CuMg2GaTe4 [I-42m] by an ML model of a calculation of effective masses (r2SCAN on HSE06's structure, without spin-orbit coupling) => mean hole mass 0.80 mₑ
K2IrCl4F2 [C2/m] by ML-r2SCAN+rVV10 => hole mass 3.7 m_e
monoclinic Ho(OH)₂Cl [No. 11] by ML-r2SCAN+rVV10 => hole mass 1.59 m_e
orthorhombic InSbSeS₂ [No. 62] by ML-r2SCAN+rVV10 => hole mass 1.35 m_e
monoclinic La₂Ce₄O₁₁ [No. 14] by ML-r2SCAN => hole mass 4.1 m_e
Rb4NaTl2BiCl14 [Cm] by ML-r2SCAN+rVV10 => hole mass 3.4 m_e
KRb3Tl4O8 [C2] by ML-r2SCAN => hole mass 4.2 m_e
Cd4InAsTe4 [Imm2], carriers: holes by ML-HSE06 with spin-orbit coupling where it matters, averaged at 300 K, over all directions => mean hole mass in HSE06 0.43 mₑ
hexagonal SrLa₃PtF₁₅ [No. 186] by ML-r2SCAN => hole mass 22.8 m_e
hexagonal Cs₃V₂Br₉ [No. 194] by ML-r2SCAN+U+rVV10 => hole mass 5.8 m_e
hexagonal Rb₂BaSO₆ [No. 176] by ML-r2SCAN => hole mass 7.4 m_e
triclinic Ti₂Ga₃Cu₂Bi₂RhO₁₄ [No. 2] by ML-r2SCAN+rVV10 => hole mass 6.0 m_e
rhombohedral strontium nitride fluoride (Sr₂NF) [No. 166] by ML-r2SCAN+rVV10 => hole mass 8.8 m_e
cubic BaMn₃S₄ [No. 205] by ML-r2SCAN => hole mass 2.89 m_e
trigonal BaCaOsO₆ [No. 149] by ML-r2SCAN => hole mass 4.6 m_e
rhombohedral SrNi₄O₈ [No. 166] by ML-r2SCAN+U => hole mass 3.4 m_e
Sr8Eu3HoNb4O24 [P21/c] by ML-r2SCAN => hole mass 12.7 m_e
monoclinic AsP₇Se₁₂ [No. 14] by ML-r2SCAN+rVV10, without spin-orbit coupling, averaged at 300 K, over all directions => mean hole mass 2.09 mₑ
monoclinic CoPtCl₆ [No. 15] by ML-r2SCAN+U+rVV10 => hole mass 5.0 m_e
monoclinic ordered Cs₄.₅RbNa₀.₅Hf₂PoO₉ [No. 14] by ML-r2SCAN+rVV10 => hole mass 8.8 m_e
monoclinic Cs₄Na₂HoSb₂Br₁₅ [No. 3] by ML-r2SCAN+rVV10 => hole mass 2.58 m_e
Zr4Tl3GaF28 [P1] by ML-r2SCAN => hole mass 17.9 m_e
rhombohedral Cs₄MgSb₂ [No. 166] by ML-r2SCAN+rVV10 => hole mass 2.08 m_e
monoclinic SrFeVO₅ [No. 15] by ML-r2SCAN+U => hole mass 3.03 m_e
monoclinic Nb₄O₉(O₂) [No. 5] by ML-r2SCAN+U => hole mass 4.3 m_e
Mg2AlAsN4 [Pmn21] by ML-r2SCAN => hole mass 1.87 m_e
monoclinic Cs₂PbHg₂Se₄ [No. 12] by ML-r2SCAN+rVV10 => hole mass 1.01 m_e
tetragonal Dy₆PoS₂O₆ [No. 119] by ML-r2SCAN => hole mass 0.56 m_e
Al4In8Ge3O24 [C2/m] by ML-r2SCAN => hole mass 5.5 m_e
monoclinic NaBaGeTaO₆ [No. 11] by ML-r2SCAN => hole mass 3.5 m_e
rhombohedral Ca₄CdS₅ [No. 160] by ML-r2SCAN => hole mass 2.17 m_e
monoclinic RbMo₃O₈ [No. 12] by ML-r2SCAN+U => hole mass 6.0 m_e